# ML estimates for possibly hypothetical materials

Calculations on the Mo2B3Ge(012) surface (Pmma) with ML-r2SCAN yield a specific surface energy of 2.03 J/m^2.
Calculations on I-4 Hg2GeSe4(001) on Pnna BiNbO4(110), fit 3 with ML-r2SCAN+rVV10 (remark: this method failed a lab check) yield a W_sep of 0.44 J/m^2.
With ML-r2SCAN+U, we obtain for RaSr3Ti4O12 (P4/mmm) (at 300 K) a lattice thermal conductivity κ_pure of isotopically pure material of 3.9 W/m·K.
Calculations on Fe7Co9 (Pm-3m) with ML-r2SCAN yield a bulk modulus B0 of 209 GPa.